compound & symmetry & method & remark & highest-frequency Γ mode without LO–TO splitting [1/cm] \\
\hline
OsFeCo$_{2}$O$_{6}$ & No. 146 & ML-r2SCAN+U & without LO-TO splitting & 694 \\
HgMgTe$_{2}$ & No. 115 & ML-HSEsol & without LO-TO splitting & 260 \\
clinopyroxene CoCaSi$_{2}$O$_{6}$ & - & ML-r2SCAN+U & without LO-TO splitting & 1043 \\
rubidium cadmium tribromide (RbCdBr$_{3}$) & No. 221 & ML-r2SCAN+rVV10 & without LO-TO splitting & 171 \\
Te$_{3}$P$_{4}$WAu$_{2}$Se$_{8}$N$_{6}$ & No. 5 & ML-r2SCAN & without LO-TO splitting & 1380 \\
Sn$_{5}$Mg$_{5}$Ca$_{2}$Sr$_{3}$ & No. 129 & ML-r2SCAN & without LO-TO splitting & 273 \\
MnTe$_{2}$Cr$_{2}$O$_{6}$ & No. 12 & ML-r2SCAN & without LO-TO splitting & 644 \\
lanthanum yttriate (LaYO$_{3}$) & No. 5 & ML-r2SCAN & without LO-TO splitting & 553 \\
Ni$_{2}$MnF$_{6}$ & No. 63 & ML-r2SCAN+U & without LO-TO splitting & 516 \\
Hf4CuP & P4/mcc & ML-r2SCAN & without LO-TO splitting & 296 \\
Al$_{3}$Ni$_{4}$ & No. 62 & ML-r2SCAN & without LO-TO splitting & 399 \\
InHo & No. 225 & ML-r2SCAN+rVV10 & without LO-TO splitting & 126 \\
Ba$_{2}$OSe & No. 152 & ML-r2SCAN & without LO-TO splitting & 345 \\
Mo$_{2}$Hg$_{2}$O$_{7}$ & No. 13 & ML-HSE06 & without LO-TO splitting & 975 \\
LiSc3Au4 & Im-3m & ML-r2SCAN & without LO-TO splitting & 248 \\
TaGaCa$_{2}$N$_{4}$ & No. 31 & ML-r2SCAN & without LO-TO splitting & 836 \\
LaWO4F & C2/m & ML-r2SCAN & without LO-TO splitting & 986 \\
GaCrO3 & P63/mmc & ML-r2SCAN+U & without LO-TO splitting & 750 \\
Sr2HfMoO6 & I4/mmm & ML-r2SCAN+U & without LO-TO splitting & 834 \\
MoY$_{2}$O$_{6}$ & No. 19 & ML-r2SCAN & without LO-TO splitting & 846 \\
PtAlGd$_{3}$S$_{7}$ & No. 1 & ML-r2SCAN & without LO-TO splitting & 474 \\
IBr & Pnma & ML-r2SCAN & without LO-TO splitting & 184 \\
AgGeAsO$_{6}$ & No. 149 & ML-r2SCAN & without LO-TO splitting & 703 \\
Ta$_{7}$La$_{2}$Se$_{2}$O$_{25}$ & No. 2 & ML-r2SCAN+U & without LO-TO splitting & 951 \\